{"compound": "Mg5SnSi", "space_group": "P4/mmm", "method": "ML-r2SCAN meta-GGA", "resistivity at 300 K [μΩ cm]": 21}
{"compound": "Sc4C3N", "space_group": "Pm-3m", "method": "ML-r2SCAN meta-GGA", "resistivity at 300 K [μΩ cm]": 18}
{"compound": "hexagonal Hf6NiGa2", "space_group": "P-62m", "method": "ML-PBEsol with spin–orbit coupling", "resistivity at 300 K [μΩ cm]": 62}
{"compound": "tetragonal LaAgSb2", "space_group": "P4/nmm", "method": "ML-PBEsol with spin–orbit coupling", "resistivity at 300 K [μΩ cm]": 28}
{"compound": "trigonal SrRu3B2", "space_group": "P31m", "method": "ML-r2SCAN meta-GGA", "resistivity at 300 K [μΩ cm]": 49}
{"compound": "Ti2AgB2", "space_group": "P-6m2", "method": "ML-r2SCAN meta-GGA", "resistivity at 300 K [μΩ cm]": 24}
{"compound": "FeZnIn", "space_group": "Cmcm", "method": "ML-r2SCAN meta-GGA", "resistivity at 300 K [μΩ cm]": 41}
{"compound": "tetragonal Sc4PdGa3", "space_group": "P4/mmm", "method": "ML-r2SCAN meta-GGA", "resistivity at 300 K [μΩ cm]": 35}
{"compound": "ScHfZrRh", "space_group": "P4mm", "method": "ML-DFT (PBEsol)", "resistivity at 300 K [μΩ cm]": 36}
{"compound": "ScTl2", "space_group": "Fd-3m", "method": "ML-PBEsol with spin–orbit coupling", "resistivity at 300 K [μΩ cm]": 46}
{"compound": "LaRhPd4", "space_group": "Cmmm", "method": "ML-DFT (PBEsol)", "resistivity at 300 K [μΩ cm]": 24}
{"compound": "monoclinic Sc6SiTe5", "space_group": "C2/m", "method": "ML-r2SCAN meta-GGA", "resistivity at 300 K [μΩ cm]": 45}